Approximate values from a learned model for materials that may not exist

Q: What does ML-r2SCAN give for Ce2IrIn8 (P4/mmm)?
A: The cohesive energy is 3.6 eV/atom.

Q: What does ML-r2SCAN give for Ac3Tc4O2 (P4/mmm, no. 123)?
A: The cohesive energy is 5.9 eV/atom.

Q: What does ML-r2SCAN give for TaYbCa2O6 (P2_1/c, no. 14)?
A: The cohesive energy is 6.5 eV/atom.

Q: What does ML-r2SCAN give for In2AlCa3 (P4/mmm, no. 123)?
A: The cohesive energy is 2.9 eV/atom.

Q: What does ML-r2SCAN give for Ca6AgSn4Ir2Pt5 (P3m1)?
A: The cohesive energy is 4.7 eV/atom.

Q: What does ML-r2SCAN give for PdMg3Si2 (Cmmm, no. 65)?
A: The cohesive energy is 3.3 eV/atom.

Task: estimate the ML-r²SCAN+rVV10 result for Ba2Bi2O5 (P-1).
Answer: cohesive energy 4.8 eV/atom

Q: What does ML-r2SCAN give for Bi2Mn2O7 (Fd-3m)?
A: The cohesive energy is 4.5 eV/atom.

Q: What does ML-r²SCAN+rVV10 give for C22H30FeO4 (P-1, no. 2)?
A: The cohesive energy is 4.7 eV/atom.

Task: estimate the ML-r2SCAN result for ZnIr2Li6 (P-3m1, no. 164).
Answer: cohesive energy 3.0 eV/atom

Task: estimate the ML-r2SCAN result for Ir8ScY3 (R3m, no. 160).
Answer: cohesive energy 6.9 eV/atom

Q: What does ML-r2SCAN give for Ir4Ga10In6ZrGd (R3, no. 146)?
A: The cohesive energy is 4.1 eV/atom.

Task: estimate the ML-r2SCAN result for CuPd9Ti2 (P4/mmm, no. 123).
Answer: cohesive energy 4.7 eV/atom

Task: estimate the ML-r²SCAN+rVV10 result for ZrAg4Te4 (P2/m, no. 10).
Answer: cohesive energy 3.5 eV/atom

Q: What does ML-r2SCAN give for ScIn3O6 (Ibca)?
A: The cohesive energy is 5.1 eV/atom.

Q: What does ML-r²SCAN+rVV10 give for Cs3Cd2Ag6I6Br7 (P-1)?
A: The cohesive energy is 2.7 eV/atom.

Q: What does ML-r²SCAN+rVV10 give for ordered DySe0.5S0.5 (R3m, no. 160)?
A: The cohesive energy is 5.9 eV/atom.

Q: What does ML-r2SCAN give for Al3Y9La (C2/m, no. 12)?
A: The cohesive energy is 4.2 eV/atom.

Task: estimate the ML-r2SCAN result for Rh3PbP (P4/nmm).
Answer: cohesive energy 4.9 eV/atom

Q: What does ML-r2SCAN give for MnY4N5 (P-1, no. 2)?
A: The cohesive energy is 6.0 eV/atom.

Task: estimate the ML-r2SCAN result for Au11PdCu9Ga6Sr4 (Cmmm, no. 65).
Answer: cohesive energy 3.6 eV/atom

Q: What does ML-r2SCAN give for NbTi5C3 (Cmmm, no. 65)?
A: The cohesive energy is 6.6 eV/atom.

Q: What does ML-r²SCAN+rVV10 give for GaInCa2Se5 (Cmc2_1, no. 36)?
A: The cohesive energy is 4.0 eV/atom.

Q: What does ML-r²SCAN+rVV10 give for Sn3FeGa2Ca3S10 (I4_1/amd, no. 141)?
A: The cohesive energy is 4.2 eV/atom.

Q: What does ML-r2SCAN give for Rh6SrAs4 (P-6m2, no. 187)?
A: The cohesive energy is 4.9 eV/atom.

Task: estimate the ML-r2SCAN result for Ir3Ce (R-3m, no. 166).
Answer: cohesive energy 7.0 eV/atom

Task: estimate the ML-r²SCAN+rVV10 result for Ba12P6Li (Pcc2, no. 27).
Answer: cohesive energy 3.5 eV/atom

Q: What does ML-r2SCAN give for IrNi6Cr (I4/mmm, no. 139)?
A: The cohesive energy is 4.8 eV/atom.

Task: estimate the ML-r2SCAN result for SnAg2Fe2Zr2S4O4 (P-1, no. 2).
Answer: cohesive energy 5.1 eV/atom

Q: What does ML-r2SCAN give for AuK2O2 (I4/mmm, no. 139)?
A: The cohesive energy is 3.2 eV/atom.

Q: What does ML-r2SCAN give for Ru3DyBa4Br12 (Cm, no. 8)?
A: The cohesive energy is 4.1 eV/atom.

Q: What does ML-r2SCAN give for NaLiZrO3 (P-6)?
A: The cohesive energy is 5.6 eV/atom.